Surrogate-model predictions

At the ML-estimated DFT-HSE06 level, the Liᵢ-Kᵢ associate in baddeleyite-type HfO₂ shows a pair binding energy for Kᵢ⁺¹ + Liᵢ⁻¹ → (Kᵢ-Liᵢ)⁰ (> 0 is attractive) of 0.62 eV. At the ML-estimated DFT-HSE06 level, the Sc_Zr-N_O associate in zircon-type ZrSiO₄ shows a pair binding energy for N_O⁺¹ + Sc_Zr⁻¹ → (N_O-Sc_Zr)⁰ (> 0 is attractive) of 0.56 eV. At the surrogate DFT-HSE06 level, the S_Si-B_C associate in 3C-SiC shows a pair binding energy for B_C⁻¹ + S_Si⁺² → (B_C-S_Si)⁺¹ (> 0 is attractive) of 2.22 eV. According to estimated DFT-HSE06, the Cuᵢ-C_O associate in ZrHfO₄ [Pc] (ordered arrangement of the alloy atoms) has a pair binding energy for C_O⁺⁴ + Cuᵢ⁺¹ → (C_O-Cuᵢ)⁺⁵ (> 0 is attractive) of 0.04 eV. According to ML-DFT-HSE06, the Na_Si-C_Si associate in α-quartz SiO₂ [P3₂21] has a pair binding energy for C_Si⁰ + Na_Si⁻¹ → (C_Si-Na_Si)⁻¹ (> 0 is attractive) of 1.72 eV. According to ML-predicted DFT-HSE06, a vanadium interstitial next to silver on the germanium site in zinc-blende SiGe (ordered arrangement of the alloy atoms) (remark: shallow levels aren't counted) has a (0/+1) defect level below the bottom of the conduction band of 0.89 eV. At the ML-estimated DFT-HSE06 level, the Clᵢ-Ga_Y associate in cubic Y₂O₃ [Ia-3] shows a pair binding energy for Ga_Y⁰ + Clᵢ⁻¹ → (Ga_Y-Clᵢ)⁻¹ (> 0 is attractive) of 0.68 eV. According to ML-DFT-HSE06, the Ti_Al-Sn_Al associate in alpha-Al₂O₃ has a pair binding energy for Sn_Al⁺¹ + Ti_Al⁺¹ → (Sn_Al-Ti_Al)⁺² (> 0 is attractive) of -0.4 eV. According to surrogate DFT-HSE06, the Fᵢ-Ti_Mo associate in molybdenite (MoS₂) [P6₃/mmc] has a pair binding energy for neutral pair from neutral constituents (> 0 is attractive) of 0.4 eV. According to ML-estimated DFT-HSE06, the Liᵢ-Sn_Al associate in AlN (remark: shallow levels aren't counted) has a (0/+2) defect level above the top of the valence band of 3.71 eV. At the estimated DFT-HSE06 level, the Sr_Ga-N_O associate in monoclinic Ga₂O₃ shows a pair binding energy for N_O⁺² + Sr_Ga⁰ → (N_O-Sr_Ga)⁺² (> 0 is attractive) of 1.63 eV. At the ML-DFT-HSE06 level, C on N's site next to Hf on B's site in BN [F-43m] (remark: shallow levels aren't counted) shows a (0/+1) defect level below the bottom of the conduction band of 5.32 eV. At the estimated DFT-HSE06 level, the Crᵢ-B_Ga associate in GaAs (remark: shallow levels aren't counted) shows a (+1/+2) defect level above the top of the valence band of 0.1 eV. According to ML-predicted DFT-HSE06, the Fᵢ-Y_Ga associate in GaN has a pair binding energy for n-type limit, E_F = E_c (> 0 is attractive) of 0.76 eV. According to ML-predicted DFT-HSE06, migration of the nitrogen interstitial in CdTe (1- charge state) has a migration barrier of 1.05 eV. According to estimated DFT-r2SCAN, In migration by the vacancy mechanism in ZrN [Fm-3m] (rock-salt, on N's site, paired with a vacancy of N) has a migration barrier of 4.14 eV. According to ML-predicted DFT-r2SCAN, Pd migration by the interstitial mechanism in ZnS [F-43m] (zinc-blende, charge 0) has a migration barrier of 0.57 eV. According to ML-estimated DFT-HSE06, the Cuᵢ-Si_Sb associate in GaSb has a pair binding energy for Si_Sb⁻¹ + Cuᵢ⁺¹ → (Si_Sb-Cuᵢ)⁰ (> 0 is attractive) of 0.39 eV. According to ML-estimated DFT-HSE06, the Ca_In-Ca_In associate in c-In₂O₃ (remark: shallow levels aren't counted) has a (-1/0) defect level above the top of the valence band of 1.18 eV. According to estimated DFT-HSE06, the Cᵢ-Sr_Zr associate in m-ZrO₂ (remark: shallow levels aren't counted) has a (-1/+2) defect level above the top of the valence band of 3.21 eV. At the ML-predicted DFT-HSE06 level, migration of the C_O–Va_O pair in GeO₂ [P3₁21] (α-quartz, 2+ charge state) shows a migration barrier of 2.9 eV. At the ML-predicted DFT-HSE06 level, the Naᵢ-Na_Al associate in AlAs shows a pair binding energy for neutral pair from neutral constituents (> 0 is attractive) of 2.39 eV. At the surrogate DFT-HSE06 level, the Liᵢ-Clᵢ associate in Ge (remark: shallow levels aren't counted) shows a (0/+1) defect level above the top of the valence band of 0.59 eV. At the estimated DFT-HSE06 level, migration of the gold interstitial in TaLiO₃ [R3c] (rhombohedral, 2+ charge state) shows a migration barrier of 1.48 eV.